Compound, Space group, Functional, Splitting between the lowest CB and the next like-spin CB [eV]
Cd₂CoTaO₆ (cadmium cobalt tantalum oxide), P2₁/m, ML-r²SCAN+U, 0.01
HfPbMoO6, P42nm, ML-r2SCAN, 0.00
Sr₃Fe₂WS₉ (strontium iron tungsten sulfide), C2/m, ML-r²SCAN+U, 0.07
Ni₂MnO₄ (nickel manganese oxide), I4/mmm, ML-r²SCAN+U, 0.35
BaPbCu₂S₂F₂, P2₁, ML-r2SCAN, 0.17
Sr₅Ca₃Mn₃Ti₅O₂₄, P1, ML-r²SCAN+U, 0.10
LiMgIrF₆ (lithium magnesium iridium fluoride), P-1, ML-r²SCAN+U, 0.03
CaYNiF₇ (calcium yttrium nickel fluoride), Pca2₁, ML-r²SCAN+U, 0.01
NiBa₃P₆Te₂O₂₄, P1, ML-r²SCAN+U, 0.18
Al₃Fe₂Nb(PO₄)₆, P1, ML-r²SCAN+U, 0.03
Sr₄MnN₄ (strontium manganese nitride), P-1, ML-r2SCAN, 0.11
Gd₃Te₂Pt₂Se₃Cl₇, Cm, ML-r²SCAN+rVV10, 0.17